Estimates, from a fitted model

ML-estimated fundamental gap [eV]:
NiSe$_2$Tl$_2$: 0.37
Rb2Ag2GeTe4: 1.18
Hf0.25Zr0.75O2: 5.13
Mn$_2$Si$_{0.95}$Ge$_{0.05}$S$_4$: 2.88
CoCuS$_2$: 0.62
Ag$_9$S$_5$Tl: 0.95
BiCoO$_5$Pb: 1.48
Sc$_{0.85}$Er$_{0.15}$F$_3$: 9.12
Ag$_{0.98}$Hg$_{0.02}$Br: 2.59
KAgSnTe3: 0.77
Eu$_6$Ni$_{25}$O$_{27}$: 1.45
CaGeS$_4$Zn: 3.22
Bi$_{0.71}$Sb$_{1.29}$YO$_4$Cl [P4/mmm]: 2.21
Bi$_4$BrCl$_3$Se$_4$: 1.50
FeGa$_{2.8}$Al$_{0.2}$: 0.40
NbCu3Bi4Te7: 0.24